Calculated results with some random noise added

Q: What does approximate DFT-HSE06 give for vanadium substituting for Si paired with a vacant C site in 4H-silicon carbide?
A: The E_b (> 0 is attractive) for (vanadium_Si-Vac_C)^+2 formed from vanadium_Si^0 + Vac_C^+2 is 1.1 eV.